# Properties predicted by machine learning for possibly hypothetical materials (not calculations)

Crystal  Theory  Remark  Gravimetric density [g/cm3]
Y–Zr–Al–O glass (25.4 at.% Y, 10.2 at.% Zr, 2.3 at.% Al and 62 at.% O)  ML-r2SCAN+rVV10  a learned potential made the glass  5.14
Ta–Ba–O glass (23.8 at.% Ta, 8.4 at.% Ba and 67.8 at.% O)  ML-r2SCAN+rVV10  a learned potential made the glass  7.13